Surrogate-model predictions

compound & symmetry & case & theory & migration barrier [eV] \\
\hline
yttrium oxyfluoride (YOF) & R-3m & diffusion of interstitial W, rhombohedral, 4+ charge state & ML-DFT (r2SCAN) & 2.01 \\
molybdenum (Mo) & - & $\mathrm{V_{Mo}}$-mediated $\mathrm{Nb_{Mo}}$ diffusion & ML-predicted DFT (r2SCAN) & 1.5 \\
scandium(III) oxide (Sc$_{2}$O$_{3}$) & Ia-3 & diffusion of interstitial Hf, bixbyite, 4+ charge state & estimated DFT (r2SCAN) & 2.28 \\
indium sesquioxide (In$_{2}$O$_{3}$) & Ia-3 & diffusion of interstitial Mn, bixbyite, 4+ charge state & ML-predicted DFT (r2SCAN) & 1.3 \\